Estimated by a model fitted to DFT

| crystal | functional | remark | work of separation (WoS) [J m-2] |
|---|---|---|---|
| F4̄3m GaAs(110) covered by Pm3̄m MgAg(110) | surrogate r2SCAN+rVV10 | this method failed a lab check: work of separation | 1.33 |
| I4/mcm Co₂B(110) covered by P2₁/m Pt₆Si₅(001) | surrogate r2SCAN+rVV10 | - | 4.86 |
| P63/mmc Ru(0001) on Pm-3m ScPt3(100) | surrogate r2SCAN+rVV10 | - | 4.33 |
| Fddd TiSi₂(001) covered by I4/mmm In(110) | surrogate r2SCAN+rVV10 | - | 1.57 |
| Fm3̄m Li₂Se(111) covered by P4₂/mnm MoO₂(100) | surrogate r2SCAN+rVV10 | this method failed a lab check: work of separation | 0.51 |
| P6₃mc MoN(101̄0) covered by I4̄ Zr₃Te(100) | surrogate r2SCAN+rVV10 | - | 3.27 |
| F4̄3m InSb(110) covered by I4/mcm AgAuF₄(110) | surrogate r2SCAN+rVV10 | - | 0.88 |
| P3̄m1 MgO₂H₂(0001) covered by P6₃/mmc Mg(101̄0) | surrogate r2SCAN+rVV10 | this method failed a lab check: work of separation | 0.31 |